# Approximate values from a learned model (not simulated directly)

Within ML-HSE06 with spin–orbit coupling, Al0.125Ga0.875As/In0.6875Al0.1875Ga0.125P on GaAs(110) (remark: this method failed a lab check) is found to have a hole barrier from the first layer into the second layer of 0.40 eV.

Within ML-HSE, Cs4RbF5 (Fmm2) is found to have a predicted bandgap of 7.08 eV.

Within ML-r²SCAN+rVV10, Cl₈H₂PaRb (P1̄) is found to have a CBM effective mass of 37 m_0.

Within ML-r²SCAN, Co₂Pd₃Sc₅ (Pm3̄m) is found to have a ρ(300 K) of 11.8 uOhm cm.